Estimates from a network trained on simulations (not calculations)

Within ML-r2SCAN+rVV10, RbNbS3O12 (space group P3c1, trigonal) is found to have a ΔHf of -1.9 eV per atom.
Within ML-DFT (r2SCAN), a dilute Ir impurity in Ru (space group P63/mmc, hexagonal) is found to have a solution enthalpy referenced to the pure solute element of -0.1 eV.
Within ML-HSE06 + SOC, the GaAsSb (Sb fraction 0.1875)/In0.1875Al0.8125As0.625P0.375 heterojunction grown on AlP0.625Sb0.375(001) (remark: this method failed a lab check) is found to have a VBM of GaAs0.8125Sb0.1875 relative to In0.1875Al0.8125As0.625P0.375 of 0.8 eV.
C10H8Ag3FN2O4S2 (space group C2/c, monoclinic) was studied in ML-r2SCAN+rVV10, where its mh* equals 4 m_0.
Within ML-r2SCAN+rVV10 with HSE06 band edges, tetragonal Sr2TiO4(001) deposited on trigonal Ag2BaS2(0001) is found to have a VBM of Sr2TiO4 relative to Ag2BaS2 of -0.7 eV.
Within ML-r2SCAN+rVV10, a neutral Te vacancy defect in Rb2Ag2TeSe (space group P-1, triclinic) (Te-rich conditions) is found to have a defect formation enthalpy ΔHf of 2.5 eV.
Within ML-DFT (r2SCAN), Na2NbO3 (space group C2/m, monoclinic) is found to have a mh* of 5 m_0.
Within ML-r2SCAN+rVV10, non-crystalline Si22.6Ta10.6O56.8N10 (remark: a learned potential made the glass) is found to have an E-modulus of 85 GPa.
Mn10GaFeO24 (space group Pc) was studied in ML-HSE06, on the structure from r2SCAN+U, where its ε_inf equals 6.5.
Within ML-DFT (r2SCAN), the interface between PdSn3 and AlSb(110) is found to have a specific interface energy γi of 0.5 J/m^2.
Within ML-DFT (r2SCAN), amorphous SiO2 with a Pd3Hf metal gate (remark: a learned potential made the glass; this method failed a lab check) is found to have an eWF of 4.3 eV.
the interface between VSi2 and 3C-SiC(100) was studied in ML-r2SCAN with HSE06 band edges (remark: this method failed a lab check), where its Schottky barrier Φn equals 0.4 eV.
The (100) surface of Nb4AuZn2 (space group Cmmm) was studied in ML-DFT (r2SCAN), where its E_vac − EF equals 4.4 eV.
Ca and Si on each other's sites in Ca2SiO4 (space group Pnma) (charge: 0) was studied in ML-DFT (r2SCAN), where its antisite pair formation energy (nearby sites) equals 4.7 eV.
The (11-20) surface of Sc2HfWReOs3 (space group R3m) was studied in ML-DFT (r2SCAN), where its E_vac − EF equals 4.4 eV.
Within ML-DFT (r2SCAN), MnTeI (space group P213) is found to have a B0 of 29 GPa.